Estimated by a model fitted to DFT

Formula & Functional & Work of separation [J/m²] \\
\hline
P42/mnm IrO2(110) on P4/mmm FePd(101) & estimated r²SCAN+rVV10 & 2.86 \\
Pm-3m CsBr(100) on F-43m AlSb(100) & estimated r²SCAN+rVV10 & 0.9 \\